Compound; Space group; Case; Method; Remark; Result
Zn9IrRh2; P-1, #2; -; ML-DFT (r2SCAN); -; elastic shear modulus 49 GPa
Y4ZrZn3Ni4; Cm; (31-3) surface; ML-DFT (r2SCAN); -; E_surf 1.36 J m⁻²
C18H12P2S2; C2, #5; -; ML-r2SCAN+rVV10; -; hole effective mass 5.5 mₑ
amorphous As51Al49 oxide; -; -; ML-DFT (r2SCAN); a learned potential made the glass; predicted energy gap including band tails 3.58 eV
GeAsS; Pnna, #52; -; ML-r2SCAN+rVV10; -; bulk modulus 28.4 GPa
amorphous Zr32Hf25La22Ta21 oxide; -; -; ML-r2SCAN+rVV10; a learned potential made the glass; dens. 7.20 g/cm³
Ti4Be3Ni3SbPd8; I-4, #82; -; ML-DFT (r2SCAN); -; elastic shear modulus 53 GPa
Hf7Cu4S16; R-3m, #166; -; ML-r2SCAN+D4; -; elastic shear modulus 32.7 GPa
Sn4Ho10C3; R-3m, #166; -; ML-DFT (r2SCAN); -; intraband plasma frequency 1.98 eV
junction between LaScO3 and Ca0.5Pb0.5Sn0.75Ge0.25O3, coherently strained to (001)-oriented NaNbO3; -; -; an ML model of a dielectric-dependent hybrid+SOC; this method failed a lab check; conduction band step from LaScO3 to Ca0.5Pb0.5Sn0.75Ge0.25O3 -2.41 eV
junction between Sr0.5Ca0.5Hf0.75Sn0.25O3 and PbHfO3, coherently strained to (001)-oriented NdScO3; -; -; an ML model of a dielectric-dependent hybrid+SOC; this method failed a lab check; conduction band step from Sr0.5Ca0.5Hf0.75Sn0.25O3 to PbHfO3 -1.95 eV
CdK4AsP; R3m, #160; -; ML-r2SCAN+rVV10; -; predicted Eg 0.96 eV
Si2SeS3; Cm, #8; at 300 K; ML-r2SCAN+rVV10; -; phonon thermal conductivity of the isotopically pure crystal 5.3 W/(m·K)
amorphous Fe49Co33B18; -; -; ML-DFT (r2SCAN); "a learned potential made the glass; the modulus is about 15% above a fully relaxed glass's"; Young modulus 174 GPa
C9H9NO2S; P-1, #2; -; ML-r2SCAN+rVV10; -; predicted Eg 3.21 eV
TaPd2 on AlGaN2(0001); -; -; ML-DFT (r2SCAN); -; interfacial energy per unit area (γ_int) 1.60 J m⁻²
TiCrCu4O6; Cm, #8; Cr hopping between interstitial positions, ion charge: 2, path: the easiest; ML-r2SCAN on a learned potential's paths; -; migration barrier 1.28 eV
In0.25Ga0.75As0.3125Sb0.6875/In0.9375Ga0.0625As0.4375P0.5625 on InP(001); -; -; ML-HSE06+SOC; this method failed a lab check; conduction band step from In0.25Ga0.75As0.3125Sb0.6875 to In0.9375Ga0.0625As0.4375P0.5625 -0.37 eV
melt-quenched amorphous indium-germanium-selenium (25 at.% In, 24 at.% Ge and 51 at.% Se); -; -; ML-DFT (r2SCAN); a learned potential made the glass; low-frequency dielectric constant 22.8
crystalline NbZrN2/ZrO2 stack; -; -; ML-DFT (r2SCAN); "a learned potential made the glass; this method failed a lab check"; effective work function 3.52 eV
Mg3Rh2Cu2CaSn4; Pm; (101) surface; ML-r2SCAN+rVV10; -; E_surf 1.12 J m⁻²
melt-quenched amorphous In-Zn-Si-O (cation ratio In:Zn:Si = 60:20:20); -; -; ML-r2SCAN+rVV10; a learned potential made the glass; dens. 5.77 g/cm³
In2BaGeS6; C2/c, #15; -; ML-hybrid DFT (HSE06); -; predicted Eg 2.80 eV
PdPb2/GaAs(100); -; -; ML-DFT (r2SCAN); -; interfacial energy per unit area (γ_int) 0.68 J m⁻²
BiBa8As4; F-43m, #216; -; ML-r2SCAN+rVV10; -; predicted Eg 0.00 eV
AlRuVO5; Cc; -; ML-r2SCAN+U; -; formation energy from the elements -2.28 eV per atom
Al(001)/Zr-terminated CaZrO3(010) interface; -; -; ML-r2SCAN+rVV10 with HSE06 band edges; -; φBn 1.51 eV
AgCs2O2; P-6m2, #187; -; ML-r2SCAN+rVV10; -; predicted Eg 0.04 eV
Hg2BeTe3; Cmc21; Li on Hg's site; ML-hybrid DFT (HSE06); further charges may be stable; trap level Et − Ev (0/-) 0.01 eV
Pn-3m Ag2O(110) on I-42d CuAlS2(101); -; -; ML-r2SCAN+rVV10; this method failed a lab check; work per unit area to separate the interface into two free surfaces 1.47 J m⁻²
crystalline CuPt/ZrO2 stack, with 2 interfacial O atoms per nm²; -; -; ML-DFT (r2SCAN); a learned potential made the glass; ideal work of separation with unrelaxed surfaces 1.86 J m⁻²
Mo2Ca4Sr7O17; P-1, #2; at 300 K; ML-DFT (r2SCAN); -; phonon thermal conductivity of the isotopically pure crystal 2.01 W/(m·K)